Estimates, from a fitted model

Columns: ML-estimated melting point [kelvins]; ML-estimated Young's modulus [GPa]
TiBPt = 1999 288
Mn-Be compound MnBe = 1745 218
Na3PrI6 (Fm-3m) = 804 16.2
LaV2 = 1309 46.2
scandium cadmium rhodium oxide ScCdRhO<sub>4</sub> = 1957 132
La<sub>2</sub>TeO<sub>5</sub> = 1864 95
calcium copper chloride Ca<sub>2</sub>Cu<sub>3</sub>Cl<sub>10</sub> = 734 24.0
cesium yttrium oxide CsYO<sub>2</sub> = 2031 123
nickel oxide Ni<sub>2</sub>O = 1466 148
IrSi2 = 1769 131
Mn7Br16 = 875 25.0
Fe<sub>0.1</sub>Ni<sub>1.9</sub>P<sub>2</sub>S<sub>6</sub> = 1064 54
nickel silver chloride NiAgCl<sub>3</sub> = 794 30.2
rubidium iron chloride Rb<sub>3</sub>FeCl<sub>6</sub> = 757 19.7
BaSc<sub>2</sub>GeS<sub>6</sub> = 1492 71
Mn<sub>2</sub>Cd<sub>6</sub>Si<sub>3</sub>Ge<sub>2</sub> = 845 103